Estimates, from a fitted model

# ML-estimated thermal conductivity κ [W/mK]; ML-estimated bulk modulus [GPa]
Rb4PbCl6 [R-3c] = 0.463, 13.7
CrTe3Sn = 1.20, 33.2
AgBiOCl2 [Cmcm] = 0.452, 46.5
Na2CaS2 = 5.3, 40.9
CsTaMoO6 = 1.57, 70
Cs3Er2Cl9 = 0.75, 18.4
FAuSb = 13.6, 56
K0.2Cs0.8Ni2Se2 = 2.50, 32.2
CaMgAs = 2.88, 50
HfBi3Te3As3Se8 = 0.56, 42.4
VSiTe3 = 1.43, 36.5
BNbCo2 = 8.9, 266
Al2NiTe4 = 2.56, 31.4
CsSmTe2 = 1.13, 27.7
LiDyS2 [R-3m] = 2.67, 51
Sc0.27Yb1.73Si2O7 = 4.05, 152
In3Ag3Sb4 = 1.36, 53
Zn3Lu = 32.1, 83
Cu0.88Ag0.03Li0.07InTe2 = 2.29, 40.5
Al2GeO5 = 8.5, 155
Sc2CdSi2 = 17.8, 95
Tl6MnS4 [P6_3mc] = 0.62, 24.9
Na2Tb3As3 [C2/m] = 8.7, 60
Hf9O2 = 11.3, 146